Surrogate-model predictions

compound; method; remark; work of separation [J m⁻²]
monoclinic Ni3Sn4(001)/orthorhombic Ni2Ge(001) interface; ML-predicted r²SCAN+rVV10; -; 2.87
δ-NbN(100)/tetragonal Zr3Ge(100) interface; ML-predicted r²SCAN+rVV10; -; 2.7
YSi(010) with a K(110) overlayer; ML-predicted r²SCAN+rVV10; this method has passed no lab check, and failed one on pairs that react; 0.56
tetragonal Sn(110)/β-WP2(021) interface; ML-predicted r²SCAN+rVV10; -; 1.35
orthorhombic Pd2B(010)/cubic MgSe2(110) interface; ML-predicted r²SCAN+rVV10; this method failed a lab check: work of separation; 1.63
wurtzite-derived Mg2PN3(100)/cubic SrO(100) interface; ML-predicted r²SCAN+rVV10; -; 1.48
tetragonal TiAl3(112)/rhombohedral CdCN2(01-12) interface; ML-predicted r²SCAN+rVV10; this method failed a lab check: work of separation; 1.44
corundum-structured Al2O3(0001) with a Pb(111) overlayer; ML-predicted r²SCAN+rVV10; this method failed a lab check: a work of adhesion's change between two substrates; 0.57
tetragonal Ag2BaGeS4(001)/rhombohedral AgInO2(01-12) interface; ML-predicted r²SCAN+rVV10; -; 0.79
tetragonal HgCdTe2(001) [zincblende (100)]/hexagonal LiO(10-12) interface; ML-predicted r²SCAN+rVV10; -; 0.52
Fm-3m Pt(110) on Fm-3m CdF2(110); ML-predicted r²SCAN+rVV10; this method failed a lab check: work of separation; 1.1
P63/mmc Mg(0001) on Fm-3m CeO2(110); ML-predicted r²SCAN+rVV10; this method failed a lab check: work of separation; 1.63
Fd-3m SrPd2(111) on P6222 NbSi2(0001); ML-predicted r²SCAN+rVV10; -; 2.4
β-BaB2O4(11-20)/rhombohedral Cs2O(0001) interface; ML-predicted r²SCAN+rVV10; -; 0.33
B2 PrMg(100)/orthorhombic Zn2SnO4(001) [spinel (100)] interface; ML-predicted r²SCAN+rVV10; this method failed a lab check: work of separation; 2.98
Pnnm Pd2B(101) on Pnma LaGaO3(100); ML-predicted r²SCAN+rVV10; this method failed a lab check: work of separation; 1.24
fcc Ag(100)/orthorhombic Ir2Si(001) interface; ML-predicted r²SCAN+rVV10; -; 2.52
orthorhombic Cr3C2(001)/L12 CuAu3(110) interface; ML-predicted r²SCAN+rVV10; -; 3.24
orthorhombic TlI(010)/orthorhombic YAlO3(110) interface; ML-predicted r²SCAN+rVV10; -; 0.67
cubic Cu3TaSe4(110)/tetragonal Rb2HgO2(001) interface; ML-predicted r²SCAN+rVV10; -; 0.22
V-terminated V2AlC(0001) with an AgMg(110) overlayer; ML-predicted r²SCAN+rVV10; this method has passed no lab check, and failed one on pairs that react; 3.31
CsCl-type YbIn(110)/fergusonite GdNbO4(010) interface; ML-predicted r²SCAN+rVV10; this method failed a lab check: work of separation; 1.07
antifluorite Mg2Si(111)/rhombohedral RbErO2(10-14) interface; ML-predicted r²SCAN+rVV10; -; 0.88
orthorhombic CuTe(001)/cubic Ge(110) interface; ML-predicted r²SCAN+rVV10; this method failed a lab check: work of separation; 0.43